Neural-network predictions for real and hypothetical materials (not simulated directly).

[ML-HSE06] FeMnO5 (P212121): estimated bandgap energy = 2.21 eV
[ML-HSE06 with spin-orbit coupling] monoclinic LiBaNpF8 (#3): estimated bandgap energy = 3.51 eV
[ML-HSE06] orthorhombic SrCaCdAs2 (#36): estimated bandgap energy = 1.39 eV
[ML-HSE06] monoclinic K4V3Cl8OF4 (#7): estimated bandgap energy = 2.06 eV
[ML-HSE06] rhombohedral Na3VSe4 (#161): estimated bandgap energy = 1.94 eV
[ML-HSE06+D3] cubic Cd4OS3 (#215): estimated bandgap energy = 1.52 eV
[ML-HSE06] trigonal YAlTeO6 (#163): estimated bandgap energy = 5.67 eV
[ML-HSE06] monoclinic BaSrBeGe2O7 (#15): estimated bandgap energy = 5.52 eV
[ML-HSE06] hexagonal Ba3LaIr2O9 (#194): estimated bandgap energy = 0.36 eV
[ML-HSE06] Na8V2IBrO8 (P-1): estimated bandgap energy = 4.11 eV
[ML-evGW0] tetragonal Al2Ga4Hg3Te12 (#121): estimated bandgap energy = 1.67 eV
[ML-HSE06] orthorhombic Na2BaThF8 (#51): estimated bandgap energy = 8.83 eV
[ML-HSE06] triclinic Ge6H9ClN4O (#2): estimated bandgap energy = 3.67 eV
[ML-HSE06] monoclinic Sn2B2Se7 (#11): estimated bandgap energy = 0.41 eV
[ML-HSE06] orthorhombic Cs3La(PO4)2 (#20): estimated bandgap energy = 6.44 eV
[ML-GW (G0W0@r²SCAN)] MgHg2CdS4 (I-42m): estimated bandgap energy = 1.93 eV